compound  symmetry  case  functional  remark  result
Bi$_{4}$V$_{2}$O$_{11}$  P-1  La-on-Bi substitution  ML-hybrid DFT (HSE06)  further charges may be stable  (+/0) defect level above the top of the valence band 0.56 eV
(100) PtTiO$_{4}$ surface  P2/c  -  ML-DFT (r2SCAN)  -  ionization energy 6.69 eV